A fitted model's guesses for possibly hypothetical materials

Q: What does ML-DFT (r2SCAN) give for ScAl2B4 (R-3m)?
A: The interband ε2 (2 eV) is 14.4.

Q: What does ML-DFT (r2SCAN) give for Sr2ZnAg4In3 (P-4m2)?
A: The interband ε2 (2 eV) is 10.3.

Task: estimate the ML-DFT (r2SCAN) result for Sc6GaP2O3 (C2/m).
Answer: interband ε2 (2 eV) 11.1

Task: estimate the ML-DFT (r2SCAN) result for Mg16Al12Sb (Cm).
Answer: interband ε2 (2 eV) 25.7

Task: estimate the ML-DFT (r2SCAN) result for TiRhAuPd (F-43m).
Answer: interband ε2 (2 eV) 25.6

Q: What does ML-DFT (r2SCAN) give for Sr3Ag4Sn2Ge2 (Immm)?
A: The interband ε2 (2 eV) is 13.1.

Task: estimate the ML-DFT (r2SCAN) result for La2Ge3B (Pmm2).
Answer: interband ε2 (2 eV) 16.2

Task: estimate the ML-DFT (r2SCAN) result for Ba2CaAu2 (C2/m).
Answer: interband ε2 (2 eV) 8.3